Machine-learning estimates, not calculations

ML-estimated HSE06 run on zinc-blende GaAs, beryllium in place of one gallium atom next to strontium on the gallium site finished: binding energy (positive if they attract) (Fermi level at mid-gap) = -0.05 eV
ML-HSE06 run on wurtzite ZnO (P63mc), 1NN complex of the Fe_i defect with the Li_Zn substitutional defect finished: defect-pair binding energy for Li_Zn(-1) + Fe_i(+2) → Li_Zn–Fe_i(+1) = 1.81 eV
estimated HSE06 run on diamond cubic Si (Fd-3m), Ag on Si's site next to interstitial Mn (remark: shallow levels aren't counted) finished: ε(+1/0) − E_V = 0.33 eV
ML-predicted r2SCAN run on NiSi (Pnma), Ti substituting Si and migrating via a Si vacancy, orthorhombic finished: kinetic barrier to long-range diffusion = 1.66 eV
ML-predicted HSE06 run on alpha-Al2O3 (R-3c), Be occupying one Al site and the O interstitial on neighbouring sites finished: equilibrium binding energy at the valence band's top = 0.75 eV
ML-predicted HSE06 run on 4H-SiC, C substituting for Si directly beside an extra Ni atom between lattice sites finished: binding energy (positive if they attract) (between neutral defects) = 1.02 eV
ML-estimated HSE06 run on zinc-blende ZnSe, complex of As in place of one Se atom and a Cl interstitial (remark: shallow levels aren't counted) finished: thermodynamic charge transition level (-1/-2) from the valence band = 1.33 eV
surrogate HSE06 run on monoclinic HfO2, complex of Ni at an interstitial site and the In_Hf substitutional defect at nearest-neighbour separation (remark: shallow levels aren't counted) finished: transition level above valence band (0/-1) = 3.54 eV
ML-predicted HSE06 run on α-quartz SiO2, Si vacancy paired with interstitial Na finished: binding energy of the neutral pair = 5.52 eV
estimated HSE06 run on anatase TiO2, Ga substituting for Ti next to Sr replacing a Ti atom finished: binding energy (positive if they attract) (Fermi level at the host's own trapped hole's level) = 0.43 eV
ML-estimated HSE06 run on bixbyite In2O3 (Ia-3), Sn_In-Mn_i complex (remark: shallow levels aren't counted) finished: +4/+3 thermodynamic level below the CBM = 1.68 eV
ML-estimated HSE06 run on hexagonal La2O3 (P-3m1), Ge_La-In_La pair finished: binding energy (positive if they attract) (Ge_La(-3) + In_La(0) → Ge_La–In_La(-3)) = 0.26 eV
estimated HSE06 run on wurtzite AlN, La_Al substitution next to Zn in place of one Al atom finished: binding energy (Fermi level at the valence band's top) = 0.28 eV
ML-r2SCAN run on GeO2, interstitial Cd carrying total charge +2, α-quartz finished: migration energy = 0.31 eV
ML-predicted HSE06 run on wurtzite GaN, Zn-on-Ga substitution with one Y atom in place of a host Ga atom as its nearest neighbour finished: pair binding energy (Y_Ga(0) + Zn_Ga(0) → Y_Ga–Zn_Ga(0)) = 0.12 eV
ML-estimated HSE06 run on Hf0.5Zr0.5O2 in hafnia's polar orthorhombic form, with Hf and Zr in alternate (001) planes, nearest-neighbour pair of interstitial Cr and F substituting for O finished: stabilization energy of the pair in F_O(+1) + Cr_i(-2) → F_O–Cr_i(-1) = 0.72 eV
estimated r2SCAN run on SnO, Sb_i, q = +5, tetragonal finished: kinetic barrier to long-range diffusion = 1.61 eV
surrogate r2SCAN run on Ga2O3 (C2/m), Ta migration by the vacancy mechanism, β-phase, on Ga's site, paired with a vacancy of Ga, charge -1 finished: migration barrier = 2.66 eV
ML-HSE06 run on tetragonal ZrO2, Co_int in the +1 charge state finished: migration barrier = 2.04 eV
surrogate HSE06 run on wurtzite BeO, complex of a C_O substitution and tellurium in place of one oxygen atom finished: binding energy with the Fermi level at mid-gap = 1.33 eV
surrogate HSE06 run on cubic Y2O3, Si on Y's site next to interstitial Cu finished: fixed-charge binding energy (q = +2) = 0.74 eV
ML-predicted HSE06 run on molybdenite (MoS2) (P63/mmc), extra, interstitial Mn atom beside Ta substituting for Mo finished: pair binding energy (Ta_Mo(-1) + Mn_i(+2) → Ta_Mo–Mn_i(+1)) = 1.02 eV
ML-estimated HSE06 run on YF3 (Pnma), Ba migration by the interstitial mechanism, orthorhombic, charge +2 finished: migration barrier = 1.56 eV
estimated HSE06 run on InGaZnO4 (P2/m), complex of Sn on the Ga site and a Cr_i interstitial, an ordered alloy (remark: shallow levels aren't counted) finished: depth of the +3/+2 level below the CBM = 1.48 eV
ML-HSE06 run on C (Fd-3m), substitutional N on the C sublattice next to Zr in place of one C atom finished: reaction energy gain for N_C(-1) + Zr_C(0) → N_C–Zr_C(-1) = 2.65 eV